* amorphous Zr50Ti35Pb15 oxide: ML-r2SCAN+rVV10 (remark: a learned potential made the glass) E_form -3.3 eV per atom
* glassy Al0.75Si0.15Na0.1O1.475: ML-r2SCAN+rVV10 (remark: a learned potential made the glass) E_form -3.1 eV per atom
* glassy B0.34Zn0.28Sn0.19Ga0.19O1.455: ML-r2SCAN+rVV10 (remark: a learned potential made the glass) E_form -2.0 eV per atom
* melt-quenched amorphous 58SnO2-28.4ZnO-13.6Ga2O3 (mol%): ML-r2SCAN+rVV10 (remark: a learned potential made the glass) E_form -1.8 eV per atom
* glassy In0.42Zn0.39Si0.19O1.4: ML-r2SCAN+rVV10 (remark: a learned potential made the glass) E_form -2.0 eV per atom
* amorphous C55B21N19Si5 at 2.987 g/cm³: ML-r2SCAN+rVV10 (remark: a learned potential made the glass) E_form 0.1 eV per atom
* glassy Si0.67Mg0.18Ti0.15O1.82: ML-r2SCAN+rVV10 (remark: a learned potential made the glass) E_form -3.0 eV per atom
* glassy Zr0.8P0.2O2.1: ML-r2SCAN+rVV10 (remark: a learned potential made the glass) E_form -3.4 eV per atom
* glassy Al0.56Sn0.37In0.07O1.685: ML-r2SCAN+rVV10 (remark: a learned potential made the glass) E_form -2.5 eV per atom
* amorphous Co33Nb28Ta21La18 oxide: ML-r2SCAN+rVV10 (remark: a learned potential made the glass) E_form -2.9 eV per atom
* glassy Ge6P5S31Se58: ML-r2SCAN+rVV10 (remark: a learned potential made the glass) E_form 0.0 eV per atom
* glassy Se58Te19Ti23: ML-r2SCAN+rVV10 (remark: a learned potential made the glass) E_form -0.7 eV per atom